Surrogate-model predictions for materials that may not exist:

Crystal, Symmetry, System, Method, Remark, Result
Na3CuTa4O12(1 0 0) surface, P-4m2, -, ML-r2SCAN, -, E_surf 1.2 J/m2
Ca3ScSmSb4, Pm, -, ML-r2SCAN, 4f levels left out, predicted bandgap energy 0.0 eV
Li5Ho6CuO12(1 1 1) surface, P2_1/m, -, ML-r2SCAN+rVV10, -, E_surf 1.2 J/m2
Rb3Y7O9Te3, P6_3, -, ML-r2SCAN, -, incompressibility 59 GPa
CuCrAs2S6(0 0 1) surface, C2, -, ML-r2SCAN+rVV10, -, ionization potential 5.6 eV
AlSiCN, Pmn2_1, -, ML-r2SCAN, -, optical dielectric constant calculated with r2SCAN 5.4
I4/mmm Mn3Ga(100) on I4/mmm La2O2Te(101), -, -, ML-r2SCAN+rVV10, this method failed a lab check, work of separation 0.8 J/m2
In8Si3GeTe4(0 0 1) surface, Cm, -, ML-r2SCAN+rVV10, -, ionization potential 4.9 eV
amorphous Sb6Si5Te89, -, -, ML-r2SCAN, a learned potential made the glass, total dielectric constant (electronic + ionic) 35
ZnTi2O4, Cmcm, "Zn vacancy hopping, ion charge: 2, path: the easiest", ML-HSE06 on a learned potential's paths, -, E_mig 0.7 eV
amorphous W40Ni32Si28, -, -, ML-r2SCAN, a learned potential made the glass; the modulus is about 15% above a fully relaxed glass's, Young's modulus E 202 GPa
Nb4Rh5Bi5, I-4, -, ML-r2SCAN, -, electron band mass 0.7 m_e
Dy3CuSnS7, P6_3, -, ML-r2SCAN, -, ΔE_f -1.6 eV per atom
Sr2GeTe4, Ama2, Te antisite on the Ge site (Te_Ge), ML-r2SCAN+rVV10 with HSE06 band edges, further charges may be stable, E(−/0) - E_VBM 1.3 eV
NiCuV4O12, C2, -, ML-r2SCAN+U, without LO-TO splitting, ω_max(Γ) 990 cm^-1
Pb2MoO6(1 3 1) surface, P-1, from the bulk band edges, ML-r2SCAN+U, -, ionization potential 6.7 eV